Output of a DFT surrogate for real and hypothetical materials (not simulated directly).

We ran ML-r2SCAN on TiFe4Pt (F-43m) and found that its Debye temperature from the mean phonon frequency is 371 K.
When Bi$_{4}$Sc$_{2}$NiCs (Cmcm) is calculated with ML-r2SCAN, the E$_{form}$ (SOC) is -0.52 eV/atom.
We ran ML-r2SCAN+rVV10 on NaKS (Pnma) (temperature: 300 K) and found that its median heat-carrier lifetime is 5.0 ps.
We ran ML-r2SCAN+rVV10 on NbLaC$_{2}$ (I4/mmm) and found that its N(E$_{F}$) is 0.248 per eV per atom.